Estimated by a model fitted to DFT

formula  method  remark  work of separation (WoS) [J/m²]
cubic Pt (111)/tetragonal SrO2 (001) interface  ML-r2SCAN+rVV10  this method failed a lab check: work of separation  0.84
Fm-3m NaCl(110) on P42/nmc ZrO2(100)  ML-r2SCAN+rVV10  -  0.55